According to ML-r2SCAN, RbCO2F (space group P21/m, monoclinic) has a shear elastic modulus of 7.2 GPa.

At the ML-r2SCAN level, Y3Mg3GaCuAg (space group P-6, hexagonal) shows a shear elastic modulus of 30.8 GPa.